{"formula": "Ti", "sg": "I4/mmm, no. 139", "case": "Sc at infinite dilution", "xc": "ML-DFT-r2SCAN", "ΔH_sol (elemental solute reference) [eV]": 0.57}
{"formula": "Zr3Cu4Si2 contact on BeTe (001)", "xc": "ML-r²SCAN with HSE06 band edges", "remark": "this method failed a lab check", "electron Schottky barrier [eV]": 1.71}
{"formula": "Na2SrP4O12", "sg": "P4/nbm, no. 125", "case": "300 K", "xc": "ML-DFT-r2SCAN", "kL (no isotope scattering) [W m⁻¹ K⁻¹]": 2.26}
{"formula": "Sc2Te2S", "sg": "C2/c, no. 15", "case": "S_i", "xc": "ML-DFT-HSE06", "remark": "further charges may be stable", "(+/0) defect level above the top of the valence band [eV]": 0.01}